Machine-learning estimates, not calculations

Formula, Theory, Remark, Work per unit area to separate the interface into two free surfaces [J/m2]
Pm-3m SrTl(110) on I4/mmm Bi2O2Te(112), ML-predicted r2SCAN+rVV10, this method failed a lab check: work of separation, 1.48
orthorhombic Ni₃B (010) deposited on tetragonal BaTe₃ (100), ML-predicted r2SCAN+rVV10, this method failed a lab check: work of separation, 2.72
anti-ThCr2Si2-type La₂BiO₂ (103) deposited on hexagonal WC (101̄1), ML-predicted r2SCAN+rVV10, -, 1.89
P4/nmm Ta2Se(001) on Pmna PdP2O6(010), ML-predicted r2SCAN+rVV10, this method failed a lab check: work of separation, 0.48
orthorhombic NbB (111) deposited on WC-type ZrTe (101̄1), ML-predicted r2SCAN+rVV10, -, 3.16
cubic ScPt₃ (100) deposited on orthorhombic BaPd (010), ML-predicted r2SCAN+rVV10, -, 2.06
orthorhombic BaPd (010) deposited on hexagonal WB₂ (0001), ML-predicted r2SCAN+rVV10, -, 1.73
hexagonal YCu₅ (112̄1) deposited on η′-Cu₆Sn₅ (110), ML-predicted r2SCAN+rVV10, -, 2.54